Neural-network predictions for possibly hypothetical materials (not simulated directly).

[ML-r2SCAN+rVV10] orthorhombic CaLa₂Mg₃ZnBi₅ (Cmc2₁) (remark: without LO-TO splitting): highest zone-center phonon = 246 cm-1